Surrogate-model predictions (not simulated directly):

ML-r2SCAN+D3 gives amorphous Ge13As5S68Se14 (remark: a learned potential made the glass) a formation energy of -0.1 eV/atom. ML-r2SCAN meta-GGA predicts that amorphous Si68Ni32 oxide (remark: a learned potential made the glass) has a formation energy of -2.7 eV/atom.